ML estimates for possibly hypothetical materials:

We ran ML-r2SCAN+rVV10 on non-crystalline Zr0.36La0.3Nb0.19Y0.15Ox (remark: a learned potential made the glass) and found that its Young's modulus E is 104 GPa.